Estimated by a model fitted to DFT

rock-salt LiI(110) with a bcc W(110) overlayer; surrogate r2SCAN+rVV10 (remark: this method failed a lab check: work of separation); W_sep 0.68 J/m2
cubic MgAl₂O₄(100) with a tetragonal SrHBr(001) overlayer; surrogate r2SCAN+rVV10; W_sep 0.79 J/m2
tetragonal V₃B₂(110) with an orthorhombic LaRh(010) overlayer; surrogate r2SCAN+rVV10; W_sep 2.86 J/m2
rhombohedral RbLaSe₂(0001) with a cubic GaP(111)B overlayer; surrogate r2SCAN+rVV10; W_sep 0.55 J/m2
C49 ZrSi₂(010) with a fcc Cu(110) overlayer; surrogate r2SCAN+rVV10; W_sep 3.81 J/m2
cubic SrCl₂(110) with a cubic LaPd₃(110) overlayer; surrogate r2SCAN+rVV10 (remark: this method failed a lab check: work of separation); W_sep 0.75 J/m2
Cmcm ScGe(001) on I4/mmm La2BiO2(101); surrogate r2SCAN+rVV10; W_sep 1.4 J/m2
cubic K₂PdCl₆(110) with a hexagonal Ru(10-11) overlayer; surrogate r2SCAN+rVV10 (remark: this method failed a lab check: work of separation); W_sep 1.77 J/m2
wurtzite-type BeO(10−10)/Zn(0001) interface; surrogate r2SCAN+rVV10 (remark: this method failed a lab check: a work of adhesion's change between two substrates); W_sep 0.38 J/m2
cubic CdS(110) with a C15 ZrW₂(100) overlayer; surrogate r2SCAN+rVV10 (remark: this method failed a lab check: work of separation); W_sep 2.58 J/m2
hexagonal Al₅C₃N(0001) with a cubic LaH₂(110) overlayer; surrogate r2SCAN+rVV10 (remark: this method failed a lab check: work of separation); W_sep 1.04 J/m2
cubic CaS(100) with a monoclinic CuAl(001) overlayer; surrogate r2SCAN+rVV10 (remark: this method failed a lab check: work of separation); W_sep 0.94 J/m2